Estimates, from a fitted model

GeSeF's ML-estimated band gap is 2.60 eV. The ML-estimated forbidden gap of BiGaNd4S9 has a value of 1.90 eV.